At the ML-r2SCAN level, Cr2Y in P63/mmc shows an enthalpy of formation of 0.15 eV/atom.
According to ML-r2SCAN, Ni on Cu's site in CuO in Fm-3m (remark: further charges may be stable) has a trap level Et − Ev (0/-1) of 1.68 eV.
According to ML-r²SCAN+rVV10 with HSE06 band edges, a Pa(110) contact to SnSe2(0001) (remark: this method failed a lab check) has an Ec − EF at the interface of 0.24 eV.
At the ML-r2SCAN level, SnCu2Pt3 in Cmmm shows a predicted band-gap energy of 0.00 eV.
At the ML-HSE06 level, NaTl7Te8O28 in P1 shows a predicted band-gap energy of 2.56 eV.
At the ML-r2SCAN level, IrSn2 deposited on F-terminated diamond(111) shows an interfacial energy γ of -4.74 J/m2.
According to ML-DD-RSH-CAM, interstitial Sc in Sc3GaO6 in R-3 (remark: further charges may be stable) has a trap level Et − Ev (+1/0) of 6.66 eV.
According to ML-r²SCAN with HSE06 band edges, N on S's site in K3NbO3S in P21/m (remark: further charges may be stable) has a trap level Et − Ev (0/-1) of 2.31 eV.
According to ML-r2SCAN, Rh6NiHf in P4/mmm has a bulk modulus B of 242 GPa.
At the ML-r²SCAN+rVV10 level, C18H16FNO in P21 shows a shear modulus of elasticity of 4.88 GPa.
According to ML-r²SCAN+rVV10, C5H5BF4KNO in Pbcm has a hole effective mass mh* of 6.0 mₑ.
At the ML-r²SCAN+U level, the (10-1) surface of Sr2V3O8(OH) in P21/m shows an ionization potential (IP) of 4.86 eV.
According to ML-evGW0, LaSrNaH6 in P3 has a predicted band-gap energy of 5.34 eV.
According to ML-HSE06, Mg replacing Na in ErNaS2 in R-3m (remark: further charges may be stable; 4f levels left out) has a trap level Et − Ev (+1/0) of 3.22 eV.
At the ML-r2SCAN level, Hf2Pd on GaSb(110) shows an interfacial energy γ of 0.39 J/m2.
According to ML-r²SCAN+U, the (0001) facet of Ta4CaSrO12 in P-3m1 has an ionization potential (IP) of 5.90 eV.